Crystal	Space group	Functional	Remark	Result
O8 V3 Y2	P4bm	ML-r²SCAN+U and HSE06	-	static dielectric constant 21.3
In0.3125Ga0.6875As–In0.4375Ga0.5625As0.9375P0.0625 heterointerface, pseudomorphic on In0.5Al0.5As0.3125P0.6875(110)	-	ML-HSE06 + spin-orbit coupling	this method failed a lab check	VBO (In0.3125Ga0.6875As relative to In0.4375Ga0.5625As0.9375P0.0625) -0.02 eV